# Estimates from a network trained on simulations

According to ML-r²SCAN+rVV10, cubic ScPt (110) covered by orthorhombic AlTaO4 (010) (remark: this method failed a lab check) has a work of separation of 1.9 J/m².
At the ML-r²SCAN+rVV10 level, the monoclinic SrAgBiS3(010) surface (space group No. 9) (from the bulk band edges) shows an ionization energy of 5.0 eV.
According to ML-r2SCAN, trigonal Ni4Mn7Si (space group No. 164) has a modulus of rigidity of 62 GPa.
According to ML-r2SCAN, a dilute W dopant in palladium (Pd) has an enthalpy of solution from the pure element of -0.8 eV.
At the ML-r2SCAN level, hexagonal HgMoN2 (space group No. 194) shows a modulus of rigidity of 79 GPa.
According to ML-r²SCAN+rVV10 with HSE06 band edges, an orthorhombic IrSi (101) contact on orthorhombic Ba2PdF6 (100) (remark: this method failed a lab check) has a barrier height ΦBn of 1.2 eV.
According to ML-r²SCAN+rVV10, amorphous Mg44Ba35Hf21 oxynitride with 45% N (remark: a learned potential made the glass) has a mass density ρm of 5.5 g/cm³.
According to ML-PBEsol with spin–orbit coupling, monoclinic Nb2Cd9Hg6Se19 (space group No. 5) has a bulk resistivity at room temperature of 132 micro-ohm cm.
According to ML-r2SCAN, O in Al at 700 K has a free energy change per solute atom on segregation from the bulk to grain boundaries of -0.3 eV.
At the ML-r2SCAN level, a crystalline Mo3Ni electrode on a-ZrO2 (remark: a learned potential made the glass) shows a rigid work of separation of 2.8 J/m².
According to ML-r²SCAN+rVV10, monolayer GaTe contacted by In (001) has an unrelaxed W_sep of 0.3 J/m².
According to ML-r²SCAN+rVV10, orthorhombic Rb2KBAs2 (space group No. 72) has a CBM effective mass of 0.4 m_0.
According to ML-HSE06 with spin–orbit coupling, Si/Al0.0625Ga0.9375As on Si0.5Ge0.5(001) (remark: this method failed a lab check) has a VBM of Si relative to Al0.0625Ga0.9375As of -0.2 eV.
According to ML-r²SCAN+rVV10, a-Mg-Na-Sb (4 at.% Na and 4 at.% Sb, balance Mg) (remark: a learned potential made the glass) has an elastic modulus of 37 GPa.
According to ML-r2SCAN, the (100) surface of SrTb2PdO5 (space group P4/mbm) has a specific surface energy of 1.5 J/m².
According to ML-r²SCAN+rVV10 with HSE06 band edges, nitrogen-site tungsten (WN) in monoclinic C6H14N8O4 (space group No. 14) (remark: further charges may be stable) has a (0/-) thermodynamic transition level above the valence band edge of 3.6 eV.
At the ML-r2SCAN level, monoclinic LuScGa2O6 (space group No. 5) shows an average LTC at room temperature excluding isotope scattering, from r2SCAN Boltzmann transport calculations of 10 W/m·K.
At the ML-r²SCAN+rVV10 level, bilayer CuC2Te2O6F6 (remark: this method failed a lab check) shows a work of separation of 0.28 J/m².
At the ML-r²SCAN+D4 level, triclinic Na6La2Sc3Tl4Sb5Se20 (space group No. 1) (temperature: 300) shows an average LTC at room temperature excluding isotope scattering, from r2SCAN Boltzmann transport calculations of 0.5 W/m·K.
At the ML-r²SCAN+rVV10 level, monoclinic La2SiO5 (10-1) covered by trigonal SnSe2 (0001) (remark: this method failed a lab check) shows a work of separation of 0.3 J/m².
According to ML-r2SCAN, the Cu2As–O-terminated diamond (001) interface has a specific interface energy γi of -1.2 J/m².
At the ML-r²SCAN+rVV10 level, the trigonal KRhBr3(12-30) surface (space group No. 147) shows a specific surface energy of 0.2 J/m².
At the ML-r²SCAN+rVV10 level, triclinic Rb4Fe3Sb9O20 (space group No. 2) shows an estimated band gap Eg of 1.3 eV.
According to ML-r²SCAN+D3, melt-quenched amorphous S-Si-Sb-Ge-Se (15 at.% Si, 11 at.% Sb, 9 at.% Ge and 6 at.% Se, balance S) (remark: a learned potential made the glass) has a formation energy per atom of -0.4 eV/atom.
According to ML-r²SCAN with HSE06 band edges, lanthanum-site magnesium (MgLa) in tetragonal La2Cu2O2TeS (space group No. 99) (remark: further charges may be stable) has a (0/-) thermodynamic transition level above the valence band edge of 0.0 eV.
At the ML-r²SCAN+U and HSE06 level, monoclinic cobalt(II) pyrophosphate (Co2P2O7) (space group No. 15) shows an ε(0) of 8.
According to ML-r2SCAN, a neutral terbium vacancy (VTb) in cubic Tb3SnC (space group No. 221) (Tb-rich) has a formation energy of 2.2 eV.
According to an ML model of a dielectric-dependent hybrid with spin–orbit coupling, KTaO3/NaTa0.25Sb0.75O3 on PbSnO3(001) (remark: this method failed a lab check) has a VBM of KTaO3 relative to NaTa0.25Sb0.75O3 of 0.3 eV.
At the ML-r2SCAN level, the trigonal Nb4Sn2C3(0001) surface (space group No. 164) shows a specific surface energy of 0.3 J/m².
At the ML-r2SCAN level, a dilute Ge dopant in copper (Cu) shows an enthalpy of solution from the pure element of 0.1 eV.
At the ML-HSE06 level, tetragonal Pd8ZnMn3Ge8O4Se24 (space group No. 82) shows an estimated band gap Eg of 0.5 eV.
At the ML-r2SCAN level, Ni2MoO5 (space group P21/c) shows a modulus of rigidity of 57 GPa.